Estimates for ideal, clean interfaces

formula; functional; remark; work of separation [J/m²]
copper (001) coating on gallium nitride (11−20); estimated r²SCAN+rVV10; this method failed its lab check; 1.87
tetragonal tungsten monoboride (112) grown on antifluorite diiridium phosphide (100); estimated r²SCAN+rVV10; -; 5.38
α-Ti3AlC2 (0001) grown on tetragonal copper gallium diselenide (110); estimated r²SCAN+rVV10; this method failed a lab check: work of separation; 2.95
hexagonal yttrium diboride (11-20) grown on orthorhombic scandium digermanide (010); estimated r²SCAN+rVV10; -; 2.76
trigonal discandium carbide (0001) grown on cubic boron phosphide (111)A; estimated r²SCAN+rVV10; this method failed a lab check: work of separation; 4.48
Fm-3m Rb2Te(111) on Pmc21 InGaN2(100) [wurtzite (11-20)]; estimated r²SCAN+rVV10; -; 0.5
cubic TaIr3 (111) grown on monoclinic ditellurium pentoxide (100); estimated r²SCAN+rVV10; this method failed a lab check: work of separation; 2.76
cubic Co2MnSi (111) grown on α-Ga (100); estimated r²SCAN+rVV10; -; 3.41
fcc actinium (100) grown on tetragonal lead titanate (100); estimated r²SCAN+rVV10; this method failed a lab check: work of separation; 2.77
Pm-3m SrHg(100) on P-4m2 InGaSb2(001) [zincblende (100)]; estimated r²SCAN+rVV10; this method failed a lab check: work of separation; 1.52
Fm-3m Rh(111) on P-3m1 SrZn2As2(0001); estimated r²SCAN+rVV10; this method failed a lab check: work of separation; 2.45
α-Al (100) grown on cubic rubidium selenide (111); estimated r²SCAN+rVV10; this method failed a lab check: work of separation; 0.26
hexagonal Ta4AlC3 (0001) grown on cubic copper(I) iodide (100); estimated r²SCAN+rVV10; this method failed a lab check: work of separation; 1.2
tetragonal manganese aluminum (001) grown on orthorhombic SrNbO3 (101); estimated r²SCAN+rVV10; -; 3.06
Pmn21 TaIrTe4(001) on P-6m2 ZrTe(11-20); estimated r²SCAN+rVV10; -; 0.9
tetragonal titanium trialuminide (112) grown on tetragonal pentamolybdenum trisilicide (101); estimated r²SCAN+rVV10; -; 3.78